Within ML-r²SCAN, silicon tungsten oxynitride glass (W/(Si+W) = 0.31, N/(N+O) = 0.42) (remark: a learned potential made the glass) is found to have a static dielectric constant of 8.

Within ML-r2SCAN+rVV10, silicon boron oxynitride glass (B/(Si+B) = 0.27, N/(N+O) = 0.83) (remark: a learned potential made the glass) is found to have a formation energy of -1.3 eV/atom.

Al2SbP (P-4m2) was studied in ML-r2SCAN+rVV10, where its bulk modulus equals 71 GPa.

Within ML-r2SCAN+rVV10 with HSE06 band edges, the wurtzite-stannite Cu2CdSiS4 (010)/tetragonal Rb2HgO2 (001) interface is found to have a valence offset (film less substrate) of -1.4 eV.

Within ML-r²SCAN, Bi4Al2Sr3 (C2/c) is found to have an electronic permittivity of 12.

Within ML-r²SCAN, the (110) face of CaGeO3 (calcium metagermanate) (Pm-3m) (from the bulk band edges) is found to have an ionization energy of 7.4 eV.

an amorphous SiO2/HfO2 gate stack with 50% Gd–50% Pr oxide dipole layer was studied in ML-r²SCAN (remark: a learned potential made the glass; this method failed a lab check; the HfO2 is largely crystalline), where its threshold shift equals -0.54 V.

Pt2B (P-3m1) was studied in ML-r2SCAN+D4, where its shear modulus equals 55 GPa.